## BaCO3 (Pnma), S on O's site, in the growth that favours it most
ML-r2SCAN with HSE06 band edges results
remark: further charges may be stable
formation energy with the Fermi level at midgap: 1.0 eV

## SrSn2P2 (P42mc), Se on P's site, in the growth that favours it most
ML-r2SCAN with HSE06 band edges results
remark: further charges may be stable
formation energy with the Fermi level at midgap: 1.3 eV

## BaZrO$_{3}$ (barium zirconate) (No. 167), Ta-for-Zr substitution, Δμ at the growth limit of lowest defect ΔH$_{f}$
ML-r2SCAN with HSE06 band edges results
remark: further charges may be stable
formation energy with the Fermi level at midgap: -1.4 eV

## CdZnTe$_{2}$ (No. 122), N-for-Te substitution
an ML model of the study of a defect (r2SCAN+rVV10, against HSE06's band edges, with one trapped carrier's self-interaction removed) results
remark: further charges may be stable
formation energy of the defect with the Fermi level at mid-gap, under growth conditions that favour it: 2.1 eV

## Cd4Se3S (Pmn21), In on Cd's site
an ML model of the study of a defect (r2SCAN+rVV10, against HSE06's band edges, with one trapped carrier's self-interaction removed) results
remark: further charges may be stable
formation energy of the defect with the Fermi level at mid-gap, under growth conditions that favour it: -0.5 eV

## Ca2Si (Pnma), interstitial Ca, in the growth that favours it most
ML-r2SCAN with HSE06 band edges results
remark: further charges may be stable
formation energy with the Fermi level at midgap: 2.3 eV

## K$_{2}$NaP (No. 160), H at an interstitial site
an ML model of the study of a defect (r2SCAN+rVV10, against HSE06's band edges) results
remark: further charges may be stable
formation energy of the defect with the Fermi level at mid-gap, under growth conditions that favour it: 0.5 eV

## BaCuScTe$_{2}$Se (No. 63), H at an interstitial site, Δμ at the growth limit of lowest defect ΔH$_{f}$
ML-r2SCAN+rVV10 with HSE06 band edges results
remark: further charges may be stable
formation energy with the Fermi level at midgap: 2.0 eV

## GaAl$_{3}$O$_{6}$ (No. 2), H at an interstitial site
an ML model of the study of a defect (r2SCAN, against HSE06's band edges) results
remark: further charges may be stable
formation energy of the defect with the Fermi level at mid-gap, under growth conditions that favour it: 1.0 eV

## Sr$_{2}$MgGe$_{2}$O$_{7}$ (No. 113), Cl-for-O substitution, Δμ at the growth limit of lowest defect ΔH$_{f}$
ML-r2SCAN with HSE06 band edges results
remark: further charges may be stable
formation energy with the Fermi level at midgap: 1.2 eV

## YBiMgSiO₆ (Pc), Pᵢ
an ML model of the study of a defect (r2SCAN, against HSE06's band edges, with one trapped carrier's self-interaction removed) results
remark: further charges may be stable
formation energy of the defect with the Fermi level at mid-gap, under growth conditions that favour it: 6.7 eV

## Mg$_{8}$Te$_{3}$Se$_{3}$S$_{2}$ (No. 115), As-for-S substitution
an ML model of the study of a defect (r2SCAN+rVV10, against HSE06's band edges, with one trapped carrier's self-interaction removed) results
remark: further charges may be stable
formation energy of the defect with the Fermi level at mid-gap, under growth conditions that favour it: 0.6 eV

## La$_{2}$MoO$_{6}$ (No. 142), Cl-for-O substitution, Δμ at the growth limit of lowest defect ΔH$_{f}$
ML-r2SCAN with HSE06 band edges results
remark: further charges may be stable
formation energy with the Fermi level at midgap: 1.1 eV

## Ag$_{2}$Zn$_{3}$F$_{8}$ (No. 12), Al-for-Zn substitution, Δμ at the growth limit of lowest defect ΔH$_{f}$
ML-r2SCAN with HSE06 band edges results
remark: further charges may be stable
formation energy with the Fermi level at midgap: 0.7 eV

## Ag$_{2}$CdSiSe$_{3}$S (No. 8), Cd on the Si site
an ML model of the study of a defect (r2SCAN+rVV10, against HSE06's band edges) results
remark: further charges may be stable
formation energy of the defect with the Fermi level at mid-gap, under growth conditions that favour it: 1.4 eV

## Ca$_{6}$GaN$_{5}$ (No. 193), Nb-for-Ga substitution, Δμ at the growth limit of lowest defect ΔH$_{f}$
ML-r2SCAN with HSE06 band edges results
remark: further charges may be stable
formation energy with the Fermi level at midgap: 0.2 eV

## Ag3Cu3P2S8 (P1), Sm on Ag's site
an ML model of the study of a defect (r2SCAN, against HSE06's band edges) results
remark: further charges may be stable
formation energy of the defect with the Fermi level at mid-gap, under growth conditions that favour it: 2.9 eV

## La$_{2}$O$_{3}$ (lanthanum oxide) (No. 206), Dy-for-La substitution, Δμ at the growth limit of lowest defect ΔH$_{f}$
ML-r2SCAN with HSE06 band edges results
remark: further charges may be stable
formation energy with the Fermi level at midgap: 0.2 eV

## K$_{8}$Ba$_{3}$SrPa$_{4}$Te$_{16}$ (No. 1), La-for-Ba substitution, Δμ at the growth limit of lowest defect ΔH$_{f}$
ML-r2SCAN+rVV10 with HSE06 band edges results
remark: further charges may be stable
formation energy with the Fermi level at midgap: 0.0 eV

## GeS$_{2}$ (germanium disulfide) (No. 137), Al-for-Ge substitution, Δμ at the growth limit of lowest defect ΔH$_{f}$
ML-r2SCAN+rVV10 with HSE06 band edges results
remark: further charges may be stable
formation energy with the Fermi level at midgap: 0.3 eV

## Na$_{8}$TaNb$_{7}$O$_{24}$ (No. 146), missing O atom, Δμ at the growth limit of lowest defect ΔH$_{f}$
ML-r2SCAN with HSE06 band edges results
remark: further charges may be stable
formation energy with the Fermi level at midgap: -1.1 eV

## zinc silicate phase IV, Ni at an interstitial site
an ML model of the study of a defect (r2SCAN, against HSE06's band edges) results
remark: further charges may be stable
formation energy of the defect with the Fermi level at mid-gap, under growth conditions that favour it: 1.4 eV

## KLi4NbO5 (P-1), Fe on K's site, in the growth that favours it most
ML-r2SCAN with HSE06 band edges results
remark: further charges may be stable
formation energy with the Fermi level at midgap: 1.5 eV

## Ca$_{3}$As$_{4}$ (No. 43), missing As atom, Δμ at the growth limit of lowest defect ΔH$_{f}$
ML-r2SCAN+rVV10 with HSE06 band edges results
remark: further charges may be stable
formation energy with the Fermi level at midgap: 1.0 eV